Pb(111) bonded to TaN-terminated TaN(10−11) (tungsten carbide type) was studied in ML-r2SCAN+rVV10 (remark: this method failed a lab check), where its work of separation (WoS) equals 1.53 J m⁻².